Estimates, from a fitted model

# ML-estimated maximum zone-centre phonon frequency [THz]; ML-estimated formation enthalpy [eV atom⁻¹]
GdVP2O9 = 37.1, -2.82
Cs4P23 = 17.1, -0.26
Ho(SH)3 [P63/m, No. 176] = 71.4, -0.99
La2MgGeO6 [P21/c, No. 14] = 21.4, -3.22
Mn6Ga2O = 12.4, -0.49
TlAuO5 = 27.6, -0.18
LiCo2Se2 = 10.3, -0.53
Ge6Sc3Y2 = 7.93, -0.87